These calculated values have been blurred a little, so none is exact

## hafnium zirconate (HfZrO4) (No. 7), C substitutional on O paired with H in an interstitial position, modeled as an ordered alloy
approximate HSE results
binding energy Eb for C_O^+2 + H_i^+1 → (C_O-H_i)^+3 (isolated defects minus complex): 1.11 eV

## wurtzite zinc monoxide, Mg substitutional on Zn paired with a Sn substitutional on Zn
approximate HSE results
binding energy Eb for Mg_Zn^0 + Sn_Zn^+2 → (Mg_Zn-Sn_Zn)^+2 (isolated defects minus complex): -0.05 eV

## diamond-cubic germanium (No. 227), B at a substitutional site paired with P at a substitutional site
approximate HSE results
binding energy Eb for Fermi energy at mid-gap (isolated defects minus complex): 0.39 eV

## monoclinic hafnium(IV) oxide (No. 14), Ba substitutional on Hf paired with Cu in an interstitial position
approximate HSE results
binding energy Eb for Ba_Hf^-2 + Cu_i^+2 → (Ba_Hf-Cu_i)^0 (isolated defects minus complex): 0.77 eV

## α-gallium mononitride, H in an interstitial position paired with a N interstitial
approximate HSE results
binding energy Eb for H_i^+1 + N_i^-1 → (H_i-N_i)^0 (isolated defects minus complex): 2.75 eV

## diamond cubic elemental silicon (No. 227), Bi at a substitutional site paired with Zn at a substitutional site
approximate HSE results
binding energy Eb for Bi_Si^+1 + Zn_Si^-2 → (Bi_Si-Zn_Si)^-1 (isolated defects minus complex): 1.13 eV

## alpha-aluminum(III) oxide (No. 167), Ti substitutional on Al paired with H in an interstitial position
approximate HSE results
binding energy Eb for Ti_Al^-1 + H_i^-1 → (Ti_Al-H_i)^-2 (isolated defects minus complex): 0.34 eV

## hafnium(IV) silicate (HfSiO4) (No. 141), F substitutional on O paired with an Y substitutional on Hf
approximate HSE results
binding energy Eb for F_O^+1 + Y_Hf^-1 → (F_O-Y_Hf)^0 (isolated defects minus complex): 0.73 eV

## tetragonal SrTiO3 (I4/mcm), vacancy of O next to a vacancy of O
approximate HSE results
remark: sensitive to the host's soft mode; the perfect host can distort, which the reference lacks; v_O–v_O(+4) may not be converged
binding energy Eb for neutral defects (isolated defects minus complex): -0.42 eV

## C (Fd-3m), Al on C's site next to P on C's site
approximate HSE results
binding energy Eb for Al_C^+1 + P_C^+1 → (Al_C-P_C)^+2 (isolated defects minus complex): -0.77 eV

## bixbyite diindium trioxide, F in an interstitial position paired with H in an interstitial position
approximate HSE results
remark: F_i can rearrange into a lower defect
binding energy Eb for F_i^-1 + H_i^+1 → (F_i-H_i)^0 (isolated defects minus complex): 0.88 eV

## rutile titanium(IV) oxide, O vacancy paired with H in an interstitial position
approximate HSE results
remark: sensitive to the host's soft mode; the atom fills the vacancy
binding energy Eb for V_O^+1 + H_i^0 → (V_O-H_i)^+1 (isolated defects minus complex): 0.55 eV

## β-Ga2O3 (C2/m), Mg on Ga's site next to N on O's site
approximate HSE results
binding energy Eb for Mg_Ga^-1 + N_O^0 → (Mg_Ga-N_O)^-1 (isolated defects minus complex): -0.41 eV